Machine-learning estimates for known or invented materials (not simulated directly)

- orthorhombic B<sub>2</sub>IrSc (Amm2): ML-r2SCAN, quasi-harmonic to first order mean linear thermal expansion at 300 K by r2SCAN 6.8 10⁻⁶/K
- Pd8Cu3 (C2/m), (001) surface: ML-RPBE adsorption energy of O by RPBE 1.30 eV
- tetragonal Bi<sub>4</sub>Pr<sub>5</sub>Te (I4/m), (130) surface: ML-DFT (r2SCAN) surface energy 0.50 J/m²
- a-B<sub>32</sub>Co<sub>4</sub>Ta<sub>64</sub>: ML-DFT (r2SCAN) (remark: a learned potential made the glass) formation energy -0.22 eV/atom